| compound | symmetry | method | average longitudinal optical (LO) phonon energy [meV] |
|---|---|---|---|
| SrAlSi5O2N7 | P4mm | ML-r2SCAN | 50 |
| Pb3SnSr2S6 | P-1, No. 2 | ML-r2SCAN+rVV10 and r2SCAN | 26 |
| InTlSrB2Se6 | Cmc21, No. 36 | ML-r2SCAN | 13 |
| Cu2GeS3 | Cmc21, No. 36 | ML-r2SCAN | 38 |
| Ga2Ag2Se3S | C2, No. 5 | ML-r2SCAN+rVV10 and r2SCAN | 28 |
| PbSe3O3 | Fddd, No. 70 | ML-r2SCAN | 25 |
| Ti11Ra2O24 | P1, No. 1 | ML-r2SCAN | 76 |
| La2LuTaO7 | Imma | ML-r2SCAN | 65 |
| ScSb3Te6 | R3m, No. 160 | ML-r2SCAN+rVV10 and r2SCAN | 16 |
| Pd3Ca4Ba8O18 | C2/m, No. 12 | ML-r2SCAN | 43 |
| YAgSrSe3 | P21/m, No. 11 | ML-r2SCAN+rVV10 and r2SCAN | 25 |
| NaAlC | P4/nmm | ML-r2SCAN | 61 |